{"formula": "bilayer CuC2NH2Cl", "xc": "ML-r2SCAN+rVV10", "remark": "this method failed a lab check", "separation energy per unit area [J m-2]": 0.29}
{"formula": "MnBa2S3F2", "sg": "P4/nmm", "case": "pair of Ba_S and S_Ba antisite defects, charge: 0", "xc": "ML-r²SCAN", "formation energy of a close antisite pair [eV]": 5.0}